| Formula | Space group | Method | Elastic constant (C13) [GPa] |
|---|---|---|---|
| Cs2IrOF5 | P-6m2, no. 187 | ML-r²SCAN+rVV10 | 14 |
| Pd3NiPt2 | P-3m1, no. 164 | ML-r2SCAN | 138 |